Machine-learning estimates, not calculations

* ZnGaInO4 (space group P2/m), I substitutional on O neighboring a Mg substitutional on Zn (I_{O}–Mg_{Zn}), an ordered alloy: ML-estimated HSE06 Eb (> 0 is attractive) for I_{O}^{1+} + Mg_{Zn}^{0} ⇌ (I_{O}–Mg_{Zn})^{1+} 0.03 eV
* cubic ZnTe, Al substitutional on Zn neighboring the Cl interstitial (Al_{Zn}–Cl_{i}): surrogate HSE06 Eb (> 0 is attractive) for n-type limit, EF = Ec 0.58 eV
* wurtzite AlN (space group P63mc), Fe on Al's site next to S on N's site: ML-predicted HSE06 Eb (> 0 is attractive) for Fe_{Al}^{1-} + S_{N}^{1+} ⇌ (Fe_{Al}–S_{N})^{0} 1.2 eV
* wurtzite GaN (space group P63mc), Cd on Ga's site next to interstitial Na: estimated HSE06 Eb (> 0 is attractive) for Cd_{Ga}^{1-} + Na_{i}^{1+} ⇌ (Cd_{Ga}–Na_{i})^{0} 0.63 eV